Learned estimates of DFT results for possibly hypothetical materials (not simulated directly):

Crystal	Space group	Case	Theory	Remark	Result
GaAs1−xSbx (x = 0.625)/In0.25Al0.5625Ga0.1875As on GaAs0.5P0.5(110)	-	-	ML-HSE06 with spin–orbit coupling	this method failed a lab check	electron barrier from the first layer into the second 0.12 eV
Ba3Sr2CaO6	C2/m	at 300 K	ML-DFT (r2SCAN)	-	isotopically pure lattice thermal conductivity 2.53 W/(m K)
lanthanum in tungsten at 500 K	-	-	ML-DFT (r2SCAN)	-	free energy of segregation to grain boundaries -2.69 eV
In10Ga5Pd18Se3	P3m1	single Ga ↔ Se site swap, charge: 0	ML-DFT (r2SCAN)	-	energy to exchange two nearby atoms 0.85 eV
a-Ge0.07Si0.13Te0.49Se0.31	-	-	ML-r²SCAN+D3	a learned potential made the glass	estimated gap without tail states 1.25 eV
Y2CuO4	C2/m	(311) surface, from the bulk band edges	ML-hybrid DFT (HSE06)	-	ionization potential 6.33 eV
Na16In15RuTe24Se8	P1	-	ML-r²SCAN+rVV10	-	energy of formation -0.73 eV per atom
Co0.52Mo0.16B0.11P0.21 amorphous alloy	-	-	ML-DFT (r2SCAN)	a learned potential made the glass	formation energy -0.15 eV/atom